Surrogate-model predictions

- monoclinic HfO2, Si on the O sublattice and the As_Hf substitutional defect on neighbouring sites: estimated HSE06 (remark: shallow levels aren't counted) transition level above valence band (-3/-5) 5.36 eV
- Hf0.5Zr0.5O2 in hafnia's polar orthorhombic form, with Hf and Zr in alternate (001) planes, Hf vacancy and Sb occupying one Zr site on neighbouring sites: ML-HSE06 (remark: shallow levels aren't counted) thermodynamic +1/0 level above the valence band 1.4 eV